# Properties predicted by machine learning for materials that may not exist (not first-principles results)

Calculations on Hg₇CaSc₁₆O₃₂ (No. 215) (carriers: electrons) with ML-HSE06 with spin-orbit coupling where it matters, over all directions yield an electron effective mass of 0.47 electron masses. With ML-r2SCAN+rVV10, we obtain for BaSn₃Te₃Se (No. 123) an electron effective mass of 0.160 electron masses. With ML-r2SCAN, without spin-orbit coupling, over all directions, we obtain for LiCuAl₂Se₄ (No. 7) an electron effective mass of 0.231 electron masses. Calculations on CsBiBr3 (C2/m) with ML-r2SCAN+U+rVV10 yield an electron effective mass of 0.47 electron masses. With ML-r2SCAN+rVV10, we obtain for Fr₂TlInCl₆ (No. 225) an electron effective mass of 0.44 electron masses. Calculations on Cd₁₀Hf₃O₁₆ (No. 166) with ML-r2SCAN+U yield an electron effective mass of 0.28 electron masses. With ML-r2SCAN+rVV10, we obtain for BaSrLi₂Br₆ (No. 15) an electron effective mass of 0.48 electron masses. Calculations on (Se₈)₃(BiBr₃) (No. 160) with ML-r2SCAN+rVV10 yield an electron effective mass of 1.04 electron masses. Calculations on Tl₆V₈Ni₃F₄₈ (No. 4) with ML-r2SCAN+rVV10 yield an electron effective mass of 37 electron masses. Calculations on TlHoSe2 (P2) with ML-r2SCAN+rVV10 yield an electron effective mass of 0.71 electron masses. Calculations on WO(SbO4) (C2/c) with ML-r2SCAN+U yield an electron effective mass of 1.12 electron masses. With ML-r²SCAN, we obtain for Eu₇YO₁₂ (No. 24) an electron effective mass of 14.1 electron masses. With ML-r²SCAN, we obtain for La₃Lu₈Ga₃W₃O₂₈ (No. 5) an electron effective mass of 7.1 electron masses. With ML-r2SCAN+rVV10, we obtain for Rb₂TaSCl₅ (No. 107) an electron effective mass of 1.71 electron masses. Calculations on CoFeZrO₄ (No. 76) with ML-r2SCAN+U yield an electron effective mass of 5.1 electron masses. Calculations on K₃Ba₂NpO₆ (No. 12) with ML-r²SCAN yield an electron effective mass of 14.0 electron masses.